According to ML-DFT-r2SCAN, Mg3HgGe4P32 (Cmc2_1, orthorhombic) has an estimated E_gap of 1.20 eV.
According to ML-r²SCAN+rVV10, Ti2TaAlC2 (Fmmm) has an estimated E_gap of 0.00 eV.
According to ML-DFT-r2SCAN, Ba2Hf2Si3O12 (P2_13, cubic) has an estimated E_gap of 5.39 eV.
According to ML-r²SCAN+rVV10, Na3CuI4 (P-43m, cubic) has an estimated E_gap of 2.57 eV.